Estimates for ideal, clean interfaces

## P63/mmc Tl(10-10) on Fm-3m Co(100)
ML-predicted r²SCAN+rVV10 results
work of separation: 2.08 J/m²

## P-3m1 ZrSe2(0001) on P42/mnm MgF2(110)
ML-predicted r²SCAN+rVV10 results
work of separation: 0.22 J/m²

## Fm-3m Pd(100) on R-3 ScCl3(0001)
ML-predicted r²SCAN+rVV10 results
remark: this method failed a lab check: work of separation
work of separation: 0.48 J/m²

## I4/mcm Ta5Si3(211) on P4/mmm TaRu(111)
ML-predicted r²SCAN+rVV10 results
work of separation: 4.39 J/m²

## Pd2Ge(10-10) [P-62m]/Au(111) [Fm-3m] junction
ML-predicted r²SCAN+rVV10 results
work of separation: 2.44 J/m²

## Fm-3m Ni(111) on P-3m1 CaO2H2(0001)
ML-predicted r²SCAN+rVV10 results
remark: this method failed a lab check: work of separation
work of separation: 0.44 J/m²

## KO(111) [Cmce]/CaMgC2O6(10-14) [R-3] junction
ML-predicted r²SCAN+rVV10 results
work of separation: 0.41 J/m²

## HfSe3(001) [P21/m]/RbLuSe2(0001) [R-3m] junction
ML-predicted r²SCAN+rVV10 results
work of separation: 0.33 J/m²